Machine-learning estimates, not calculations

compound  method  remark  result
P6̄m2 WC(112̄0)/P6₃/m Si₃N₄(101̄0) interface  surrogate r²SCAN+rVV10  this method failed a lab check: work of separation  work of separation (WoS) 3.2 J/m²
I4̄ ZnGa₂S₄(100)/Pm3̄m K₃AuO(100) interface  surrogate r²SCAN+rVV10  -  work of separation (WoS) 1.1 J/m²
Ccce AuSn4(110) on R-3m NaScO2(10-14)  surrogate r²SCAN+rVV10  this method failed a lab check: work of separation  work of separation (WoS) 0.5 J/m²
Pnma Ca₂SiO₄(010)/R3̄m LiCoO₂(0001) interface  surrogate r²SCAN+rVV10  -  work of separation (WoS) 1.6 J/m²
Fm-3m LiF(100) on P63/mmc TlInS2(10-12)  surrogate r²SCAN+rVV10  -  work of separation (WoS) 0.2 J/m²
Fm3̄m ScB₁₂(100)/I4̄2d CaGeN₂(001) interface  surrogate r²SCAN+rVV10  this method failed a lab check: work of separation  work of separation (WoS) 3.6 J/m²
P6/mmm YGa2(10-11) on R-3m PtCoO2(01-12)  surrogate r²SCAN+rVV10  -  work of separation (WoS) 2.4 J/m²
ζ-Fe2N-structured W₂C(111)/CuPd(110) interface  surrogate r²SCAN+rVV10  this method has passed no lab check, and failed one on pairs that react  interfacial cleavage energy 3.7 J/m²